Fe3Al2Si4(001)/ZnSe(110) interface; ML-r2SCAN+rVV10 (remark: this method failed a lab check); work of separation W_sep 1.50 J/m2
melt-quenched amorphous Sn0.52W0.26Zn0.22Ox; ML-r2SCAN+rVV10 (remark: a learned potential made the glass); Young modulus 91 GPa
PdP2 (palladium diphosphide) (Pa-3), (110) face; ML-r²SCAN; electron work function 4.92 eV
Sn in Ru at 500 K; ML-r²SCAN; ΔG_seg at grain boundaries -0.70 eV